# Machine-learning estimates for real and hypothetical materials (not first-principles results)

crystal & space group & theory & E$_{coh}$ [eV atom⁻¹] \\
\hline
BaRh$_6$Ge$_2$ & P4/mmm & ML-DFT-r2SCAN & 5.1 \\